Machine-learning estimates, not calculations

| compound | functional | remark | work of separation [J/m²] |
|---|---|---|---|
| VN (100) on top of Ge4As2Te7 (0001) | ML-predicted r²SCAN+rVV10 | this method failed a lab check: work of separation | 0.7 |
| YB6 (110) on top of Cu2SiS3 (010) | ML-predicted r²SCAN+rVV10 | this method failed a lab check: work of separation | 1.5 |
| Pb (100) on top of TiSb2 (101) | ML-predicted r²SCAN+rVV10 | - | 1 |
| Cmce Ga(001) on Pm-3m TlCl(100) | ML-predicted r²SCAN+rVV10 | this method failed a lab check: work of separation | 0.3 |
| P63/mmc Pt2B(10-10) on Fm-3m Co2FeAl(110) | ML-predicted r²SCAN+rVV10 | - | 4 |
| Pt2Ge3 (100) on top of Re (10-10) | ML-predicted r²SCAN+rVV10 | - | 3.5 |
| NdSb (100) on top of Al (111) | ML-predicted r²SCAN+rVV10 | - | 1.1 |
| Fm-3m LaSb(100) on Fm-3m K2Pt(111) | ML-predicted r²SCAN+rVV10 | this method failed a lab check: work of separation | 0.6 |
| Pnma Cr3C2(001) on Fdd2 Ag2O3(110) | ML-predicted r²SCAN+rVV10 | this method failed a lab check: work of separation | 6.3 |
| ZrMo2 (110) on top of LuIr2 (110) | ML-predicted r²SCAN+rVV10 | - | 6.2 |
| P4/mmm MnPt(110) on P63/m Si3N4(10-10) | ML-predicted r²SCAN+rVV10 | this method failed a lab check: work of separation | 2.6 |
| GaSe (0001) [P6_3/mmc] on top of Sr2SnS4 (010) | ML-predicted r²SCAN+rVV10 | - | 0.2 |
| LaGa2 (10-12) on top of Au (111) | ML-predicted r²SCAN+rVV10 | - | 2.4 |
| R-3m KPrO2(10-14) on P42/nmc HfO2(100) | ML-predicted r²SCAN+rVV10 | - | 1.6 |
| Ir3Si (101) on top of rhombohedral Al2O3 (01-12) | ML-predicted r²SCAN+rVV10 | this method failed a lab check: work of separation | 1.7 |
| FeAl6 (001) on top of Tm (0001) | ML-predicted r²SCAN+rVV10 | - | 3.1 |